Surrogate-model predictions

| Compound | Symmetry | System | Functional | Remark | Result |
|---|---|---|---|---|---|
| monoclinic zirconium(IV) oxide | P2_1/c, no. 14 | complex formed by Cl at the O position and S at the O position (ClO–SO) | estimated hybrid DFT (HSE06) | shallow levels aren't counted | E(7+/5+) - E_VBM 0.83 eV |
| zinc-blende carborundum | - | complex formed by Cu at the C position and Sn at the Si position (CuC–SnSi) | estimated hybrid DFT (HSE06) | shallow levels aren't counted | E(1+/0) - E_VBM 0.59 eV |
| monoclinic hafnium(IV) oxide | - | complex formed by Ca at the Hf position and the N interstitial (Ca_{Hf}–N_{i}) | ML-estimated hybrid DFT (HSE06) | shallow levels aren't counted | E(3−/5−) - E_VBM 4.14 eV |
| alpha-aluminum(III) oxide | R-3c, no. 167 | complex formed by Cl at the O position and Ge at the Al position (ClO–GeAl) | surrogate hybrid DFT (HSE06) | shallow levels aren't counted | E(1−/2−) - E_VBM 7.34 eV |